Surrogate-model predictions

Ba substituting C and migrating via a C vacancy in charge state +2 in 4H-SiC was studied in estimated r2SCAN, where its activation energy for migration equals 5.65 eV. Interstitial phosphorus diffusion in InGaZnO4 (P2/m) (ordered crystalline, charge +1) was studied in surrogate HSE06, where its migration barrier equals 1.15 eV.